At the ML-r²SCAN level, Be2TeBr2 (space group P-3m1) shows an enthalpy of formation of -0.8 eV per atom.
According to ML-r2SCAN+rVV10, Sn13Te61Se26 glass (at.%) (remark: a learned potential made the glass) has a dens. of 5.5 g cm⁻³.